Estimated by a model fitted to DFT

Crystal & Space group & Case & Method & Result \\
\hline
θ-Al2O3 & - & single Si atom replacing O as a nearest neighbour of As at a site normally held by O & ML-HSE06 & defect-pair binding energy for As_O(-1) + Si_O(-1) → As_O–Si_O(-2) 0.49 eV \\
zinc-blende ZnSe & - & Si_Se-Cl_i pair & surrogate HSE06 & neutral complex dissociation energy 1.14 eV \\
wurtzite AlN & P63mc & Cl_N-S_N complex & ML-estimated HSE06 & binding energy for E_F pinned at mid-gap -0.95 eV \\
4H-SiC & - & single Se atom replacing Si paired with B at a site normally held by Si at nearest-neighbour distance & ML-HSE06 & stabilization energy of the pair in B_Si(-1) + Se_Si(+1) → B_Si–Se_Si(0) 0.66 eV \\
Hf0.5Zr0.5O2 in hafnia's polar orthorhombic form, with Hf and Zr in alternate (001) planes & - & Sr substituting for Hf beside Re at a Hf site & ML-estimated HSE06 & complex binding energy for total charge -4 -0.37 eV \\
monoclinic HfO2 & - & Sn on Hf's site next to interstitial N & surrogate HSE06 & Fermi-level-dependent binding energy at the host's own trapped hole's level 0.5 eV \\
α-quartz SiO2 & - & extra, interstitial hydrogen atom next to a potassium interstitial & ML-HSE06 & binding energy (positive if they attract) (between neutral defects) 4.64 eV \\
rutile GeO2 & - & Ag on Ge's site next to interstitial Cu & surrogate HSE06 & binding energy for E_F pinned at the valence band's top 0.54 eV \\
monoclinic ZrO2 & - & substitutional Nb on the Zr site and the In_Zr substitutional defect on neighbouring sites & estimated HSE06 & pair binding energy (In_Zr(0) + Nb_Zr(+1) → In_Zr–Nb_Zr(+1)) 0.13 eV \\
zircon-type ZrSiO4 & - & N substituting for O directly beside a single Mg atom replacing Si & ML-HSE06 & neutral-state association energy 2.41 eV \\
ZB GaAs & - & P-on-Ga substitution adjacent to one Ga atom in place of a host As atom & surrogate HSE06 & reaction energy gain for Ga_As(-2) + P_Ga(+2) → Ga_As–P_Ga(0) 2.16 eV \\
bixbyite Y2O3 & - & Ni-on-Y substitution with F at a site normally held by O as its nearest neighbour & ML-predicted HSE06 & binding energy (positive if they attract) (F_O(+1) + Ni_Y(0) → F_O–Ni_Y(+1)) 0.44 eV \\